Surrogate-model predictions

{"formula": "RbHoO2(0001) on top of zinc rhodium oxide (111)", "xc": "ML-predicted r2SCAN+rVV10", "work of separation W_sep [J m-2]": 1.22}
{"formula": "rhodium(111) on top of strontium cyanamide (01-12)", "xc": "ML-predicted r2SCAN+rVV10", "remark": "this method failed a lab check: work of separation", "work of separation W_sep [J m-2]": 1.17}
{"formula": "P63/mmc V2GaC(0001) on Fd-3m Ti2C(100)", "xc": "ML-predicted r2SCAN+rVV10", "work of separation W_sep [J m-2]": 4.07}
{"formula": "sodium(110) on top of aluminum diboride (10-12)", "xc": "ML-predicted r2SCAN+rVV10", "work of separation W_sep [J m-2]": 1.49}
{"formula": "tantalum nitride (10-10) (P-6m2) on top of aluminum niobate (001)", "xc": "ML-predicted r2SCAN+rVV10", "remark": "this method failed a lab check: work of separation", "work of separation W_sep [J m-2]": 0.63}
{"formula": "tetragonal molybdenum dioxide (001) on top of scandium monosulfide (100)", "xc": "ML-predicted r2SCAN+rVV10", "work of separation W_sep [J m-2]": 1.74}
{"formula": "LaCu2(0001) on top of thallium indium ditelluride (100)", "xc": "ML-predicted r2SCAN+rVV10", "remark": "this method failed a lab check: work of separation", "work of separation W_sep [J m-2]": 1.54}
{"formula": "Bi3Se4(0001) on top of copper aluminum ditelluride (110)", "xc": "ML-predicted r2SCAN+rVV10", "remark": "this method failed a lab check: work of separation", "work of separation W_sep [J m-2]": 0.46}
{"formula": "NdPt2(110) on top of lead telluride (110)", "xc": "ML-predicted r2SCAN+rVV10", "remark": "this method failed a lab check: work of separation", "work of separation W_sep [J m-2]": 1.51}
{"formula": "iron disilicide (010) on top of SrSi6N8(010)", "xc": "ML-predicted r2SCAN+rVV10", "work of separation W_sep [J m-2]": 1.54}
{"formula": "zirconium dodecaboride (111) on top of yttrium orthoferrite (110)", "xc": "ML-predicted r2SCAN+rVV10", "remark": "this method failed a lab check: work of separation", "work of separation W_sep [J m-2]": 2.26}
{"formula": "indium antimonide (110) on top of Ga2AsP(100) [zincblende (110)]", "xc": "ML-predicted r2SCAN+rVV10", "work of separation W_sep [J m-2]": 0.69}
{"formula": "zirconium(0001) on top of GST124(0001)", "xc": "ML-predicted r2SCAN+rVV10", "remark": "this method failed a lab check: work of separation", "work of separation W_sep [J m-2]": 1.94}
{"formula": "lead(111) on top of niobium tetratelluride (111)", "xc": "ML-predicted r2SCAN+rVV10", "work of separation W_sep [J m-2]": 0.72}
{"formula": "VIr3(111) on top of Cr3C(010)", "xc": "ML-predicted r2SCAN+rVV10", "work of separation W_sep [J m-2]": 6.36}
{"formula": "tin disulfide (0001) on top of Cu2HgSiTe4(103)", "xc": "ML-predicted r2SCAN+rVV10", "work of separation W_sep [J m-2]": 0.24}
{"formula": "iron monosilicide (110) on top of magnesium fluoride (100)", "xc": "ML-predicted r2SCAN+rVV10", "work of separation W_sep [J m-2]": 0.38}
{"formula": "Ccce AuSn4(010) on R-3m NaYS2(10-14)", "xc": "ML-predicted r2SCAN+rVV10", "remark": "this method failed a lab check: work of separation", "work of separation W_sep [J m-2]": 0.59}
{"formula": "barium metaplumbate (100) on top of iron monosilicide (110)", "xc": "ML-predicted r2SCAN+rVV10", "work of separation W_sep [J m-2]": 3.32}
{"formula": "palladium diantimonide (110) on top of cubic zinc sulfide (110)", "xc": "ML-predicted r2SCAN+rVV10", "remark": "this method failed a lab check: work of separation", "work of separation W_sep [J m-2]": 0.82}
{"formula": "ruthenium aluminide (110) on brookite-type titanium dioxide (110)", "xc": "ML-predicted r2SCAN+rVV10", "remark": "this method failed a lab check: a work of adhesion's change between two substrates", "work of separation W_sep [J m-2]": 1.26}
{"formula": "I4/mmm In(001) on R-3m RbNdS2(10-11)", "xc": "ML-predicted r2SCAN+rVV10", "remark": "this method failed a lab check: work of separation", "work of separation W_sep [J m-2]": 0.39}
{"formula": "I4/mcm CuAl2(101) on R-3m Y2C(10-14)", "xc": "ML-predicted r2SCAN+rVV10", "work of separation W_sep [J m-2]": 2.33}
{"formula": "hafnium tritelluride (001) on top of sodium sulfide (111)", "xc": "ML-predicted r2SCAN+rVV10", "remark": "this method failed a lab check: work of separation", "work of separation W_sep [J m-2]": 0.34}